Neural-network predictions for possibly hypothetical materials (not first-principles results)

Calculations on Ge3Zn (space group R-3m) with ML-r2SCAN meta-GGA yield an interband part of Im ε(ω) at a photon energy of 0.5 eV of 4.06.
Calculations on BaAu3Sn (space group Imma) with ML-r2SCAN meta-GGA yield an interband part of Im ε(ω) at a photon energy of 0.5 eV of 55.
With ML-r2SCAN meta-GGA, we obtain for Y3Ca2CuW2In (space group Amm2) an interband part of Im ε(ω) at a photon energy of 0.5 eV of 54.
With ML-r2SCAN meta-GGA, we obtain for SrSnC (space group Ama2) an interband part of Im ε(ω) at a photon energy of 0.5 eV of 10.1.
Calculations on Th2In3Hg3 (space group P-3m1) with ML-r2SCAN meta-GGA yield an interband part of Im ε(ω) at a photon energy of 0.5 eV of 78.
Calculations on ErIr2Y20 (space group Fd-3m) with ML-r2SCAN meta-GGA yield an interband part of Im ε(ω) at a photon energy of 0.5 eV of 72.
With ML-r2SCAN meta-GGA, we obtain for Sc3Ca (space group P4/mmm) an interband part of Im ε(ω) at a photon energy of 0.5 eV of 45.0.
With ML-r2SCAN meta-GGA, we obtain for Mg2AlAg8Rh (space group Pmma) an interband part of Im ε(ω) at a photon energy of 0.5 eV of 108.
With ML-r2SCAN meta-GGA, we obtain for Y9Zr2ScAl12 (space group C2) an interband part of Im ε(ω) at a photon energy of 0.5 eV of 39.9.
With ML-r2SCAN meta-GGA, we obtain for CsAu3In6 (space group R-3m) an interband part of Im ε(ω) at a photon energy of 0.5 eV of 85.
Calculations on BaZn2Sn6 (space group P4/mmm) with ML-r2SCAN meta-GGA yield an interband part of Im ε(ω) at a photon energy of 0.5 eV of 122.
Calculations on Gd4BiRhS2 (space group Cmcm) with ML-r2SCAN+rVV10 yield an interband part of Im ε(ω) at a photon energy of 0.5 eV of 32.6.
Calculations on Mg2Ag6Ga (space group P42/mnm) with ML-r2SCAN meta-GGA yield an interband part of Im ε(ω) at a photon energy of 0.5 eV of 114.
With ML-r2SCAN meta-GGA, we obtain for BiAsPdPtAu6 (space group R3m) an interband part of Im ε(ω) at a photon energy of 0.5 eV of 75.
With ML-r2SCAN meta-GGA, we obtain for MgTe4Al3 (space group P4/mmm) an interband part of Im ε(ω) at a photon energy of 0.5 eV of 10.0.
With ML-r2SCAN meta-GGA, we obtain for SrMgAuZn2 (space group Imm2) an interband part of Im ε(ω) at a photon energy of 0.5 eV of 69.
Calculations on YMnPd6O8 (space group Pm-3n) with ML-r2SCAN meta-GGA yield an interband part of Im ε(ω) at a photon energy of 0.5 eV of 15.0.
With ML-r2SCAN meta-GGA, we obtain for MgNi5Ge4 (space group P4/mmm) an interband part of Im ε(ω) at a photon energy of 0.5 eV of 64.
With ML-r2SCAN meta-GGA, we obtain for LaSi3Pt2 (space group P6/mmm) an interband part of Im ε(ω) at a photon energy of 0.5 eV of 48.
With ML-r2SCAN meta-GGA, we obtain for Ca2Au3InGe4 (space group P-4m2) an interband part of Im ε(ω) at a photon energy of 0.5 eV of 50.
With ML-r2SCAN meta-GGA, we obtain for Zr10Zn5Ga6CoIr6Rh3 (space group P3m1) an interband part of Im ε(ω) at a photon energy of 0.5 eV of 63.
Calculations on CdSbF (space group P21/m) with ML-r2SCAN+rVV10 yield an interband part of Im ε(ω) at a photon energy of 0.5 eV of 3.00.
With ML-r2SCAN meta-GGA, we obtain for CaRuCu2 (space group R-3m) an interband part of Im ε(ω) at a photon energy of 0.5 eV of 40.7.
Calculations on Al21Cu7Si15PPd (space group P4mm) with ML-r2SCAN meta-GGA yield an interband part of Im ε(ω) at a photon energy of 0.5 eV of 49.